Surrogate-model predictions

baddeleyite-type HfO2, Y occupying one Hf site adjacent to a single As atom replacing O / ML-estimated HSE06 / binding energy (positive if they attract) (As_O(+3) + Y_Hf(-1) → As_O–Y_Hf(+2)): 1.04 eV
α-Al2O3 (R-3c), nearest-neighbor pair of a Be_i interstitial and Sc at an Al site / surrogate HSE06 (remark: shallow levels aren't counted) / +2/0 level below the conduction band minimum: 2.5 eV
ZrO2 (P42/nmc), interstitial Pd in the +3 charge state, tetragonal / ML-predicted r2SCAN / kinetic barrier to long-range diffusion: 1.99 eV
4H-SiC, vacancy-assisted Lu on Si sites (with V_Si) with charge -1 / surrogate HSE06 / activation energy for migration: 4.9 eV
crystalline InGaZnO4, with Ga and Zn ordered in rows, V_Zn defect paired with a single Ti atom replacing Ga at nearest-neighbour distance / surrogate HSE06 (remark: shallow levels aren't counted) / charge transition level (+1/-1) below the conduction band minimum: 2.17 eV
Si-I, nearest-neighbor pair of a vacant Si site and Al substituting for Si / ML-HSE06 (remark: shallow levels aren't counted) / thermodynamic +1/0 level above the valence band: 0.21 eV
hexagonal La2O3, C atom occupying a La site next to Ga on the La site / estimated HSE06 (remark: shallow levels aren't counted) / ε(+4/+3) above the valence band maximum: 0.35 eV
wurtzite ZnO (P63mc), nearest-neighbour configuration of Ti on the Zn sublattice and Sn at a site normally held by Zn / ML-HSE06 (remark: shallow levels aren't counted) / ε(+2/+1) − E_V: 2.42 eV
wurtzite AlN (P63mc), Sc on Al's site next to interstitial O / ML-HSE06 (remark: shallow levels aren't counted) / 0/-2 transition level relative to the CBM (downward): 2.61 eV
tetragonal rutile SnO2, complex of fluorine substituting for oxygen and an extra, interstitial lithium atom / ML-estimated HSE06 / E_B (neutral): -0.34 eV
CuAu-I ordered InGaAs2, complex of Na occupying one Ga site and Sc occupying one Ga site at nearest-neighbour separation, an ordered alloy / ML-HSE06 (remark: shallow levels aren't counted) / CBM-referenced depth of ε(-1/-2): 0.38 eV
wurtzite GaN, single H interstitial and one Be atom in place of a host Ga atom on neighbouring sites / ML-predicted HSE06 / binding energy, neutral complex from neutral partners: 4.43 eV
rock-salt MgO, 1NN complex of one C atom in place of a host O atom with the N_O substitutional defect / ML-estimated HSE06 (remark: shallow levels aren't counted) / transition level above valence band (-1/-2): 4.53 eV
zinc-blende BAs, Al on B's site next to As on B's site / ML-predicted HSE06 (remark: shallow levels aren't counted) / (+1/0) level measured from the valence band maximum: 1.24 eV
HfZrO4 (Pc), Te at a site normally held by O adjacent to a vacancy on the Hf sublattice, an ordered alloy / surrogate HSE06 (remark: shallow levels aren't counted) / thermodynamic +4/+2 level above the valence band: 1.64 eV
cubic BN, nearest-neighbor pair of In substituting for B and Cd on the B site / surrogate HSE06 (remark: shallow levels aren't counted) / ε(0/-1) above the valence band maximum: 1.65 eV
2H-WS2, Ag on W's site next to Mo on W's site / ML-predicted HSE06 / binding energy (positive if they attract) (Fermi level at the conduction band's bottom): -0.19 eV
ZnSe, Ge(i), q = +4, zinc-blende / surrogate r2SCAN / hopping barrier for long-range diffusion: 1.62 eV
hafnon, HfSiO4, nearest-neighbour pair of a single B atom replacing Hf and P at a site normally held by Si / ML-HSE06 / fixed-charge binding energy for B_Hf(-1) + P_Si(-1) → B_Hf–P_Si(-2): 1.08 eV
β-Si3N4, nearest-neighbor pair of Nb on the Si site and Br at a N site / ML-HSE06 / energy released by the reaction Br_N(-1) + Nb_Si(-1) → Br_N–Nb_Si(-2): 1.71 eV
cuprite Cu2O, interstitial K carrying total charge +1 / surrogate HSE06 / rate-limiting migration barrier: 0.24 eV
MoS2 (P63/mmc), Cl migration by the interstitial mechanism, bulk 2H, charge -1 / surrogate r2SCAN / diffusion barrier: 0.98 eV
zinc-blende GaP, F occupying one P site next to substitutional C on the P site / estimated HSE06 (remark: shallow levels aren't counted) / depth of the +1/0 level below the CBM: 0.98 eV
CaF2, interstitially diffusing Pd [0], fluorite-type / estimated r2SCAN / migration energy: 0.82 eV
zinc-blende InP (F-43m), nearest-neighbour configuration of Be at a site normally held by In and substitutional O on the P site / surrogate HSE06 / binding energy for E_F pinned at mid-gap: 0.7 eV
α-quartz SiO2, extra, interstitial K atom beside interstitial H / estimated HSE06 (remark: shallow levels aren't counted) / (0/-2) level measured from the valence band maximum: 7.69 eV
β-Ga2O3, complex of C on the O site and a vacancy on the Ga site / ML-HSE06 / Fermi-level-dependent binding energy at the conduction band's bottom: -0.43 eV
fluorite CeO2, single K interstitial and the Sr_Ce substitutional defect side by side / ML-estimated HSE06 / binding energy (attraction positive) for Sr_Ce(0) + K_i(+1) → Sr_Ce–K_i(+1): 0.46 eV
diamond, interstitial Be paired with an O_i interstitial / ML-estimated HSE06 (remark: shallow levels aren't counted) / +1/-1 ionization level above the VBM: 2.92 eV
bixbyite Y2O3, N substituting for O adjacent to interstitial F / ML-estimated HSE06 / Fermi-level-dependent binding energy at mid-gap: -0.1 eV
litharge-type SnO, complex of a Cu atom occupying a Sn site and In on the Sn site / ML-predicted HSE06 (remark: shallow levels aren't counted) / 0/-1 thermodynamic level (from VBM): 0.34 eV
zinc-blende SiGe, complex of Au at a Ge site and C in place of one Si atom, an ordered alloy / ML-HSE06 / binding energy (attraction positive) for Au_Ge(0) + C_Si(0) → Au_Ge–C_Si(0): 0.34 eV